Neural-network predictions for possibly hypothetical materials (not first-principles results).

With ML-r2SCAN+rVV10, we obtain for S₆Sn₂Te in P1, No. 1 a formation energy from the elements of -0.27 eV atom⁻¹.
Calculations on the (001) surface of Ti6Ag5 in Immm with ML-DFT (r2SCAN) yield a surface energy γ of 1.29 J m⁻².